Machine-learning estimates (not calculations):

Calculations on the LiYF$_{4}$(112)–Ca(111) interface with ML-r²SCAN+rVV10 (remark: this method failed a lab check) yield an interfacial cleavage energy of 0.62 J m-2.
With ML-r²SCAN, we obtain for PdNb$_{2}$Te (No. 139) an electrical resistivity at 300 K of 54 μΩ cm.
With ML-r²SCAN+rVV10, we obtain for amorphous Si$_{13}$As$_{3}$Sn$_{64}$Pb$_{20}$ alloy (remark: a learned potential made the glass) a formation energy relative to the pure elements of 0.14 eV atom⁻¹.
With ML-r²SCAN+rVV10, we obtain for the (110) surface plane of CdSc$_{2}$O$_{4}$ (No. 227) a valence band maximum below the vacuum level of 5.28 eV.
Calculations on SrGe$_{11}$Sc (No. 12) with ML-r²SCAN yield a K$_{0}$ of 65 GPa.
Calculations on Mo(110) on BeAl2O4(101) (olivine structure) with ML-r²SCAN+rVV10 with HSE06 band edges yield an electron injection barrier of 4.16 eV.
With ML-r²SCAN with HSE06 band edges, we obtain for Cs replacing Ba in Ba$_{3}$(BO$_{3}$)P (No. 194) (remark: further charges may be stable) a (0/1−) level relative to the valence band maximum of 0.23 eV.
Calculations on a LaScO$_{3}$/NaSbO$_{3}$ heterostructure on PbTiO$_{3}$(001) with an ML model of a dielectric-dependent hybrid + SOC (remark: this method failed a lab check) yield a valence band step from NaSbO$_{3}$ to LaScO$_{3}$ of 0.73 eV.